Formula  Space group  System  Theory  Remark  Result
Zn6Ag3Cd  P21/m  (10-2) surface  ML-r2SCAN  -  surface energy 0.76 J/m²
O₇₂SeW₅Y₃₆  P1̄  W self-interstitial (Wᵢ)  ML-HSE06  further charges may be stable  transition level above valence band (0/-1) 3.84 eV
cadmium thorium iodide (CdThI₆)  P3̄1m  -  ML-r²SCAN+rVV10  -  hole mass 1.44 m_e
cubic NaCl(100)/cubic Si(111), fit 2  -  -  ML-r²SCAN+rVV10  this method failed a lab check  work of separation 0.48 J/m²
film of Mo₃Si on GaP(001)  -  -  ML-r2SCAN  -  interface energy 1.27 J/m²
uranium silicide (USi₂)  P6/mmm  -  ML-r2SCAN  -  shear modulus 64 GPa
amorphous P2Si2O9 on SiGe  -  -  ML-r²SCAN with hybrid band edges  a learned potential made the glass; this method failed a lab check  electron barrier 3.83 eV
magnesium aluminum carbide (MgAl₂C₂)  P3̄m1  (101̄0) surface, from the bulk band edges  ML-HSE06  -  ionization energy 3.53 eV
Ti-Cu-Ag-Au compound Ti₃Cu₇Ag₃Au₇  P3m1  (011̄1) surface  ML-r2SCAN  -  work function 4.56 eV
nickel lead oxide (Ni₂PbO₄)  Fddd  missing Ni atom (V_Ni)  ML-HSE06  further charges may be stable  transition level above valence band (+1/0) 0.67 eV
Pd-Al compound Pd₂Al₃  P3̄m1  -  ML-r2SCAN  -  phonon-limited resistivity at 300 K 6.2 μΩ cm
C4F14N2O7S2Zn  P-1  -  ML-r²SCAN+rVV10  -  electron effective mass 23.5 electron masses